ML-r²SCAN predicts that V3Pt on Si(001) has an interfacial energy per unit area (γ$_{int}$) of 0.73 J m-2.

ML-r²SCAN predicts that Ti$_2$AlC deposited on BAs(001) has an interfacial energy per unit area (γ$_{int}$) of -0.06 J m-2.

ML-r²SCAN predicts that PtSi deposited on 4H-SiC(0001) has an interfacial energy per unit area (γ$_{int}$) of 1.35 J m-2.

ML-r²SCAN predicts that Ni deposited on InGaAs$_2$(110) has an interfacial energy per unit area (γ$_{int}$) of 0.79 J m-2.

ML-r²SCAN predicts that WIr deposited on InGaAs$_2$(110) has an interfacial energy per unit area (γ$_{int}$) of 1.25 J m-2.

ML-r²SCAN predicts that WIr$_3$ deposited on GaN(0001) has an interfacial energy per unit area (γ$_{int}$) of 1.91 J m-2.

ML-r²SCAN gives LuSi on GaSb(001) an interfacial energy per unit area (γ$_{int}$) of 0.39 J m-2.

ML-r²SCAN gives Zr deposited on BP(001) an interfacial energy per unit area (γ$_{int}$) of -0.64 J m-2.

ML-r²SCAN predicts that ReSi deposited on BeTe(110) has an interfacial energy per unit area (γ$_{int}$) of 1.75 J m-2.

ML-r²SCAN predicts that Ni deposited on Si(100) has an interfacial energy per unit area (γ$_{int}$) of -1.27 J m-2.

ML-r²SCAN predicts that Sn deposited on InAlAs$_2$(001) has an interfacial energy per unit area (γ$_{int}$) of 0.37 J m-2.

ML-r²SCAN gives ZrRh$_3$ deposited on Ge(111) an interfacial energy per unit area (γ$_{int}$) of 0.02 J m-2.

ML-r²SCAN predicts that PdSn3 on Ge(111) has an interfacial energy per unit area (γ$_{int}$) of 0.50 J m-2.

ML-r²SCAN predicts that Hf$_3$Si$_2$ deposited on GaN(10$\bar{1}$0) has an interfacial energy per unit area (γ$_{int}$) of 0.56 J m-2.

ML-r²SCAN predicts that FeAl deposited on Si(100), with segregated F has an interfacial energy per unit area (γ$_{int}$) of -0.06 J m-2.

ML-r²SCAN predicts that Nb$_2$AlC deposited on ZnS(110) has an interfacial energy per unit area (γ$_{int}$) of 0.06 J m-2.

ML-r²SCAN predicts that Sc5Si3 on Si(111), with segregated Sb has an interfacial energy per unit area (γ$_{int}$) of 0.61 J m-2.

ML-r²SCAN predicts that TiNi deposited on F-terminated diamond(100) has an interfacial energy per unit area (γ$_{int}$) of -2.21 J m-2.

ML-r²SCAN predicts that YPt2 on AlP(001) has an interfacial energy per unit area (γ$_{int}$) of 0.46 J m-2.

ML-r²SCAN gives TiGe$_2$ deposited on β-Ga$_2$O$_3$(100) an interfacial energy per unit area (γ$_{int}$) of -1.18 J m-2.

ML-r²SCAN predicts that VPd$_2$ deposited on H-terminated diamond(110) has an interfacial energy per unit area (γ$_{int}$) of 0.73 J m-2.

ML-r²SCAN predicts that ZrGa$_2$ deposited on BAs(001) has an interfacial energy per unit area (γ$_{int}$) of 0.86 J m-2.

ML-r²SCAN predicts that Er5Si3 on ZnTe(001) has an interfacial energy per unit area (γ$_{int}$) of -0.44 J m-2.

ML-r²SCAN gives Pd$_2$Si deposited on c-BN(110) an interfacial energy per unit area (γ$_{int}$) of 4.04 J m-2.